Estimates for ideal, clean interfaces

Task: estimate the ML-r2SCAN+rVV10 result for cubic HfN(100) on top of rhombohedral Sb(0001).
Answer: interfacial work of separation 1.07 J/m²